Estimates for ideal, clean interfaces

tetragonal TaO₂(101) covered by CsCl-type TbZn(111) by ML-estimated r2SCAN+rVV10 → work per unit area to separate the interface into two free surfaces 2.5 J/m²
tetragonal PdS(001) covered by hexagonal PtSn(101̄1) by ML-estimated r2SCAN+rVV10 (remark: this method failed a lab check: work of separation) → work per unit area to separate the interface into two free surfaces 2 J/m²
CuAl2-structured Ta₂B(101)–Be(0001) interface by ML-estimated r2SCAN+rVV10 (remark: this method has passed no lab check, and failed one on pairs that react) → reversible work per unit area to separate the interface into two free surfaces 4 J/m²
orthorhombic Ti₆Ge₅(010) covered by L12 VRh₃(100) by ML-estimated r2SCAN+rVV10 → work per unit area to separate the interface into two free surfaces 4.4 J/m²
bcc Cr(111) covered by orthorhombic Nb₅B₆(010) by ML-estimated r2SCAN+rVV10 → work per unit area to separate the interface into two free surfaces 4.1 J/m²
chalcopyrite AgGaTe₂(101) covered by hexagonal SrCuAs(112̄0) by ML-estimated r2SCAN+rVV10 → work per unit area to separate the interface into two free surfaces 1 J/m²
F-43m LiZnN(110) on R-3m RbLaS2(10-14) by ML-estimated r2SCAN+rVV10 → work per unit area to separate the interface into two free surfaces 0.6 J/m²
1T-PtTe₂(0001) covered by orthorhombic Cu₃Ge(001) by ML-estimated r2SCAN+rVV10 → work per unit area to separate the interface into two free surfaces 1 J/m²
Fmmm Rb2P3(001) on F-43m SiC(110) by ML-estimated r2SCAN+rVV10 → work per unit area to separate the interface into two free surfaces 0.5 J/m²
rutile IrO₂(100) covered by hexagonal Ti(0001) by ML-estimated r2SCAN+rVV10 → work per unit area to separate the interface into two free surfaces 7.4 J/m²
tetragonal KN₃(112) covered by cubic ScF₃(100) by ML-estimated r2SCAN+rVV10 → work per unit area to separate the interface into two free surfaces 0.9 J/m²
half-Heusler TmNiSb(100) covered by cubic AlSb(100) by ML-estimated r2SCAN+rVV10 → work per unit area to separate the interface into two free surfaces 2.2 J/m²
rhombohedral MoS₂(0001) covered by hexagonal YB₂(101̄1) by ML-estimated r2SCAN+rVV10 (remark: this method failed a lab check: work of separation) → work per unit area to separate the interface into two free surfaces 0.9 J/m²
tetragonal MgH₂(110) covered by cubic ScPt(110) by ML-estimated r2SCAN+rVV10 (remark: this method failed a lab check: work of separation) → work per unit area to separate the interface into two free surfaces 1.5 J/m²
Pm-3n Nb3Au(100) on Pm-3m ThTe(110) by ML-estimated r2SCAN+rVV10 → work per unit area to separate the interface into two free surfaces 2.5 J/m²
InSe(0001) [P6̄m2] covered by antifluorite Na₂O(111) by ML-estimated r2SCAN+rVV10 → work per unit area to separate the interface into two free surfaces 0.3 J/m²
Li(110) on HfGeO4(001) (scheelite structure) by ML-estimated r2SCAN+rVV10 (remark: this method failed a lab check: a work of adhesion's change between two substrates) → reversible work per unit area to separate the interface into two free surfaces 2.6 J/m²
monoclinic PaOBr₃(101̄) covered by bct Pa(101) by ML-estimated r2SCAN+rVV10 (remark: this method failed a lab check: work of separation) → work per unit area to separate the interface into two free surfaces 0.9 J/m²
orthorhombic BaTiO₃(100) covered by tetragonal V₈N(100) by ML-estimated r2SCAN+rVV10 (remark: this method failed a lab check: work of separation) → work per unit area to separate the interface into two free surfaces 3.3 J/m²
Pm-3m SmRh(100) on I4/mmm Mn2Au(001) by ML-estimated r2SCAN+rVV10 → work per unit area to separate the interface into two free surfaces 3.6 J/m²
Pbca HfO2(010) on Pmc21 AlInN2(010) [wurtzite (10-10)] by ML-estimated r2SCAN+rVV10 → work per unit area to separate the interface into two free surfaces 1.9 J/m²
R-3m Ti8C5(01-12) on I4/mmm Sr2TiO4(001) by ML-estimated r2SCAN+rVV10 (remark: this method failed a lab check: work of separation) → work per unit area to separate the interface into two free surfaces 1.3 J/m²
orthorhombic W₂C(010) covered by CsCl-type YbIn(111) by ML-estimated r2SCAN+rVV10 → work per unit area to separate the interface into two free surfaces 3.3 J/m²
Pm-3m HoTl(111) on Im-3m W(111) by ML-estimated r2SCAN+rVV10 → work per unit area to separate the interface into two free surfaces 3.5 J/m²
trigonal Pd₃P₂S₈(0001) covered by hexagonal CaIn₂P₂(0001) by ML-estimated r2SCAN+rVV10 → work per unit area to separate the interface into two free surfaces 0.6 J/m²
hexagonal Hf(101̄0) covered by body-centered tetragonal In(110) by ML-estimated r2SCAN+rVV10 → work per unit area to separate the interface into two free surfaces 2.5 J/m²
hexagonal Be(101̄0) covered by trigonal PtSe₂(0001) by ML-estimated r2SCAN+rVV10 → work per unit area to separate the interface into two free surfaces 0.8 J/m²
P-4m2 InGaP2(112) [zincblende (110)] on R-3m KYS2(10-14) by ML-estimated r2SCAN+rVV10 → work per unit area to separate the interface into two free surfaces 0.6 J/m²
R-3c LaCuO3(01-12) on Pbca PdS2(001) by ML-estimated r2SCAN+rVV10 (remark: this method failed a lab check: work of separation) → work per unit area to separate the interface into two free surfaces 1 J/m²
rock salt-structured LiF(110)–TiN(001) interface by ML-estimated r2SCAN+rVV10 (remark: this method failed a lab check: a work of adhesion's change between two substrates) → reversible work per unit area to separate the interface into two free surfaces 0.7 J/m²
monoclinic HgCdO₂(111̄) covered by orthorhombic BaZnF₄(010) by ML-estimated r2SCAN+rVV10 → work per unit area to separate the interface into two free surfaces 0.5 J/m²
orthorhombic Mo₂C(010) covered by B2 HoRh(110) by ML-estimated r2SCAN+rVV10 → work per unit area to separate the interface into two free surfaces 3.6 J/m²